## Na2TeO4 (P21, monoclinic)
ML-r²SCANh results
ε(0): 7.8

## MnTlCr3Ge6F22 (C2/c, monoclinic)
ML-r²SCAN+U and HSE06 results
ε(0): 10.4

## La3Mo4O16F (P-1, triclinic)
ML-DFT-r2SCAN results
ε(0): 12.5

## Zn2SnHfN4 (Pmn21, orthorhombic)
ML-DFT-r2SCAN results
ε(0): 12.0

## Ca10Mg5Te9O42 (P63, hexagonal)
ML-PBE0 results
ε(0): 10.8

## BaSrDy4O8 (Pmc21, orthorhombic)
ML-PBE0 results
ε(0): 20.0

## Ba2CeMnO5 (Pnma)
ML-r²SCAN+U and HSE06 results
ε(0): 21.5

## HgZn2S3 (Fdd2, orthorhombic)
ML-DFT-r2SCAN results
ε(0): 11.7